hexagonal Zn₄InGaO₇ (space group P6₃/mmc), Ga antisite on the Zn site, in the growth that favours it most / ML-r2SCAN with HSE06 band edges (remark: further charges may be stable) / ΔE_f(q = 0) with the Fermi energy at the VBM 0.11 eV
orthorhombic Na₈HgTe₇ (space group Pbam) / ML-r2SCAN+rVV10 / D_calc 4.47 g cm⁻³